{"compound": "amorphous Si64Ge31Ba5 oxide", "method": "ML-r2SCAN", "remark": "a learned potential made the glass", "static k value": 5.01}
{"compound": "CsGaGe28P4", "space_group": "F-43m, no. 216", "system": "temperature: 300", "method": "ML-r2SCAN", "κL (avg., isotopically pure, 300 K, r2SCAN-BTE) [W/m-K]": 7.4}
{"compound": "SrTaN2", "space_group": "P4/nmm", "method": "ML-r2SCAN", "estimated electronic band gap [eV]": 0.00}
{"compound": "Hf3B2Mo3C5(2 0 1)", "space_group": "C2/m, no. 12", "method": "ML-r2SCAN", "work function φ [eV]": 3.89}